# Estimates from a network trained on simulations

ML-DFT-r2SCAN run on BaTiMg(100) (P213) finished: WF = 2.54 eV
ML-DFT-r2SCAN run on Ca2Al6Zn2CuPd5(110) (P1) finished: WF = 3.75 eV
ML-DFT-r2SCAN run on Li3AgZn(10-17) (R3m) finished: WF = 3.16 eV
ML-DFT-r2SCAN run on V3C2N(121) (Immm) finished: WF = 4.04 eV